1. Pnma YScO3(001) contacted by I4_1md TaAs(101): ML-r2SCAN+rVV10 with HSE06 band edges (remark: this method failed a lab check) n-type barrier height 2.6 eV
2. F-43m BP(110) contacted by P6_3/mmc Ru(10-10): ML-r2SCAN+rVV10 with HSE06 band edges (remark: this method failed a lab check) n-type barrier height 1.2 eV
3. Pmmn Cu3Sn(021) on R-3m B6As(10-11): ML-r2SCAN+rVV10 with HSE06 band edges (remark: this method failed a lab check) n-type barrier height 1.7 eV
4. Pnma Sb2Se3(100) contacted by Im-3m Mo(110): ML-r2SCAN+rVV10 with HSE06 band edges (remark: this method failed a lab check) n-type barrier height 0.7 eV
5. C2/c Nb2O5(001) contacted by P6_3/mmc Mg(10-10): ML-r2SCAN+rVV10 with HSE06 band edges (remark: this method failed a lab check) n-type barrier height 0.2 eV
6. P4/nmm CaHCl(001) contacted by Fm-3m ScAs(100): ML-r2SCAN+rVV10 with HSE06 band edges (remark: this method failed a lab check) n-type barrier height 1.9 eV
7. Fm-3m BaF2(110) contacted by Cmcm BaPd(010): ML-r2SCAN+rVV10 with HSE06 band edges (remark: this method failed a lab check) n-type barrier height 1.3 eV
8. P-3m1 ZrSe2(0001) contacted by P6_3/mmc CuS(0001): ML-r2SCAN+rVV10 with HSE06 band edges (remark: this method failed a lab check) n-type barrier height 0.1 eV
9. C2/m Al2O3(100) contacted by I4/mcm Mo5Si3(110): ML-r2SCAN+rVV10 with HSE06 band edges (remark: this method failed a lab check) n-type barrier height 2.4 eV
10. I-42d CuInS2(110) contacted by P6_3/mmc Ti2AlN(0001): ML-r2SCAN+rVV10 with HSE06 band edges (remark: this method failed a lab check) n-type barrier height -0.1 eV
11. Pm-3m RbCaF3(100) contacted by P4_2/mnm IrO2(100): ML-r2SCAN+rVV10 with HSE06 band edges (remark: this method failed a lab check) n-type barrier height 3.5 eV
12. Fm-3m MgO(100) contacted by Fm-3m ScS(100): ML-r2SCAN+rVV10 with HSE06 band edges (remark: this method failed a lab check) n-type barrier height 2.4 eV
13. C2/c LuNbO4(22-1) contacted by Pmmn Cu3Al(100), lattice match 3: ML-r2SCAN+rVV10 with HSE06 band edges (remark: this method failed a lab check) n-type barrier height 1.1 eV
14. P-3m1 Rb2PtC2(10-10) contacted by P-3m1 TiTe2(0001): ML-r2SCAN+rVV10 with HSE06 band edges (remark: this method failed a lab check) n-type barrier height 1.4 eV
15. R-3m RbDyS2(0001) contacted by I4_1md NbP(001): ML-r2SCAN+rVV10 with HSE06 band edges (remark: this method failed a lab check; 4f levels left out) n-type barrier height 2.9 eV
16. Fm-3m NaF(100) contacted by Pnma TiSi(001): ML-r2SCAN+rVV10 with HSE06 band edges (remark: this method failed a lab check) n-type barrier height 2.3 eV
17. R-3 BaSnF6(10-10) contacted by P6_3/mmc La(0001): ML-r2SCAN+rVV10 with HSE06 band edges (remark: this method failed a lab check) n-type barrier height 0.5 eV
18. P6_3mc GaN(10-10) contacted by P-6m2 WC(11-20): ML-r2SCAN+rVV10 with HSE06 band edges (remark: this method failed a lab check) n-type barrier height 0.9 eV
19. P4/mmm TiAlN2(001) [rock salt (100)] on P4/mmm K2PtCl4(111): ML-r2SCAN+rVV10 with HSE06 band edges (remark: this method failed a lab check) n-type barrier height 0.7 eV
20. R3m Sb2TeSe2(0001) contacted by P-31c Ti6O(0001): ML-r2SCAN+rVV10 with HSE06 band edges (remark: this method failed a lab check) n-type barrier height -0.2 eV
21. Pnma BiCuS2(001) contacted by Fm-3m HfN(100): ML-r2SCAN+rVV10 with HSE06 band edges (remark: this method failed a lab check) n-type barrier height 0.2 eV
22. F-43m GaP(110) contacted by I4/mmm Gd2BiO2(001): ML-r2SCAN+rVV10 with HSE06 band edges (remark: this method failed a lab check; 4f levels left out) n-type barrier height 1.2 eV
23. R-3m BaGeF6(11-20) contacted by I4_1md TaP(101), lattice match 3: ML-r2SCAN+rVV10 with HSE06 band edges (remark: this method failed a lab check) n-type barrier height 1.8 eV
24. Pm-3m KZnF3(100) contacted by P2_1/m ZrTe3(001): ML-r2SCAN+rVV10 with HSE06 band edges (remark: this method failed a lab check) n-type barrier height 3.8 eV